## Zn₄Ru (No. 87), (100) surface
ML-RPBE results
E_ads of CO (RPBE): -1.35 eV

## AlPt₂Ti (No. 119), (112) surface
ML-r2SCAN results
r²SCAN adsorption energy of OH: -1.52 eV

## ZnNi₂GeSe₄ (No. 121), (001) surface
ML-RPBE results
RPBE ΔE_ads(*H): 0.24 eV

## In₃Zn (No. 221), (100) surface
an ML model of the study of adsorption in HSE06 (starting from r2SCAN's structures) results
HSE06 adsorption energy of Cl: -0.64 eV

## Pd₃Ta₂ (No. 139), (103) surface
an ML model of the study of adsorption in HSE06+D4 (starting from r2SCAN's structures) results
ΔE_ads(CO) at the HSE06-D4 level: -2.68 eV

## WTl₂O₆ (No. 60), (311) surface
an ML model of the study of adsorption in HSE06 (starting from r2SCAN's structures) results
HSE06 adsorption energy of H: -1.59 eV

## CuWMg (No. 47), (212) surface
ML-RPBE results
RPBE ΔE_ads(*H): -0.62 eV

## InSi₁₂Ge₁₂As₈ (No. 164), (011̄1) surface
ML-RPBE results
RPBE ΔE_ads(*H): -0.46 eV